Estimates only: a machine-learned model predicted what each named method would give, and no value below is a calculation or measurement. Some random noise has been added.

When the Ru(0001)/LaAlO3(10-10) (rhombohedral perovskite structure) boundary decorated with 2.9 atoms/nm² of Mn (remark: this method failed a lab check: a work of adhesion's change between two substrates) is treated with ML-predicted r2SCAN+rVV10, the relaxed film-substrate work of separation is 1.9 J/m2.
Density functional theory with ML-predicted HSE06 puts the complex binding energy (sum of the two neutral formation energies minus that of the neutral pair) for a single Ni interstitial in the first coordination shell of an interstitial F atom in germanium at 0.9 eV.
Within the ML-predicted HSE06 approximation, the binding energy (energy released when two neutral defects form a neutral pair) for the nearest-neighbour configuration of interstitial Cl and the P_O substitutional defect in GeO2 (P42/mnm) takes the value about 2.1 eV.
Note that the ML-predicted r2SCAN+rVV10 relaxed adhesion energy (work per area to split the interface, minimized over which surface keeps the impurity) for Au(111) on AlF3(01-12) (rhombohedral trifluoride structure) with Cl impurities at 1.3e15 cm⁻² trapped beneath the film (remark: this method failed a lab check: a work of adhesion's change between two substrates) is 0.5 J/m².
At the ML-predicted r2SCAN level, the segregation energy for amorphous Al0.6Ti0.4O1.7 on Si(001) with Pt at an interstitial site at the interface (remark: an idealized interface; a learned potential made the glass) is -1.0 eV.
For reference, the ML-predicted r2SCAN work of separation (relaxed separated slabs minus the joined interface, per unit area, with the impurity on its preferred side) for the Pd(111)-on-CrB-type VB(111) interface carrying 1.1e15 atoms/cm² of Al (remark: not checked against measurements) is 2.40 J/m².
Here the film-substrate work of separation (including relaxation, with the impurity remaining on the surface where it is more stable) for an overlayer of Ru(0001) on B-ended aluminium diboride-type NbB2(0001) with F impurities at 5.2e14 cm⁻² at the buried interface (remark: not checked against measurements) is given by ML-predicted r2SCAN as 0.8 J/m2.
